# Values estimated by a neural network for materials that may not exist (not first-principles results)

Pt3Pb on c-BN(001) was studied in ML-r2SCAN with HSE06 band edges (remark: this method failed a lab check), where its electron barrier equals 3.49 eV.
Pt3 Sr1 (#221) was studied in ML-PBEsol + SOC, where its phonon-limited resistivity at 300 K equals 26.8 μΩ cm.
Within ML-DFT-r2SCAN, Ag2 As1 Na1 O4 (#121) is found to have an electronic permittivity by r2SCAN of 3.85.
Within an ML model of the study of adsorption in HSE06+D4 (starting from r2SCAN's structures), the (11-1) surface of Zr2CN (C2/c) is found to have an adsorption energy of O by HSE06+D4 of -0.28 eV.
Within ML-r2SCAN+rVV10 with HSE06 band edges, ZrS$_{3}$ monolayer contacted by W (100) (remark: this method failed a lab check) is found to have an electron barrier of -0.05 eV.
F-43m ZnS(110) on P63/mmc MoSe2(0001) was studied in ML-r2SCAN+rVV10 (remark: this method failed a lab check), where its work of separation equals 0.26 J/m².
MgBeS2 (I-42d) was studied in ML-DFT-HSE06, where its electronic permittivity equals 4.34.
AlNbO$_{4}$ (001) on a CuPN$_{2}$ (101) substrate was studied in ML-r2SCAN+rVV10 (remark: this method failed a lab check), where its work of separation equals 1.15 J/m².